Surrogate-model predictions

crystalline InGaZnO4, with Ga and Zn ordered in rows, complex of F at an interstitial site and Be at a site normally held by In at nearest-neighbour separation by surrogate HSE06 → binding energy (positive if they attract) (Be_In(0) + F_i(+1) → Be_In–F_i(+1)) 1.44 eV
wurtzite AlN in P63mc, substitutional gallium on the aluminum sublattice paired with tin at an aluminum site by estimated HSE06 (remark: shallow levels aren't counted) → +1/-1 level, VBM-referenced 4.49 eV
zinc-blende SiGe, complex of C in place of one Si atom and Mg substituting for Si, an ordered alloy by ML-predicted HSE06 → equilibrium binding energy at the conduction band's bottom 0.23 eV
β-Ga2O3, Fe interstitial with an interstitial C atom as its nearest neighbour by surrogate HSE06 → binding energy associated with C_i(+2) + Fe_i(+2) → C_i–Fe_i(+4) -1.19 eV
zircon-type ZrSiO4, calcium replacing a zirconium atom paired with gallium at a zirconium site by surrogate HSE06 (remark: shallow levels aren't counted) → +1/0 ionization level above the VBM 0.34 eV
GaP in F-43m, P-site As with an adjacent P vacancy in the -1 charge state, zinc-blende by ML-HSE06 → long-range migration barrier 2.8 eV
diamond, F on C's site next to interstitial Mn by estimated HSE06 → binding energy of the -1 complex 6.49 eV
wurtzite GaN, Be on Ga's site next to interstitial O by ML-HSE06 → binding energy (positive if they attract) (Fermi level at mid-gap) 0.73 eV